At the ML-HSE06 with spin-orbit coupling where it matters, over all directions level, Zn2Zr3O8 (P63mc) shows a me* of 1.1 mₑ. At the ML-r²SCAN level, Ba3IrO6 (P4/mnc) shows a hole eff. mass of 4 mₑ. According to ML-r²SCAN+rVV10, K3CrCu4 (Aem2) has an E_f of 0.3 eV atom⁻¹. According to ML-r²SCAN+rVV10, Mo (110) bonded to C49-structured TiSi2 (111) (remark: this method failed a lab check) has an interfacial cleavage energy of 4.2 J m-2. According to ML-r²SCAN, NiCo3Cr8S16 (R3m) has a me* of 4 mₑ. According to ML-GGA-PBEsol, Mg2Zr7C3N6 (P-31m) has an electrical resistivity at 300 K of 25 micro-ohm cm. According to ML-r²SCAN, FePd (P4/mmm) has an αV/3 at 300 K of 14 ppm/°C. According to ML-r²SCAN, amorphous Ge0.49Mg0.37Ti0.14O1.63 (remark: a learned potential made the glass) has an estimated band gap Eg including band-tail states of 3.4 eV.